ML-r2SCAN+rVV10 with HSE06 band edges gives Cd on Si's site in Cu2CdSiS4 (space group Pna21) (remark: further charges may be stable) an acceptor ionization energy (-/0) of 0.34 eV. ML-r²SCAN predicts that amorphous TiHfNi (atomic ratio Ti:Hf:Ni = 54:35:11) (remark: a learned potential made the glass) has a density ρ of 8.77 g/cm^3.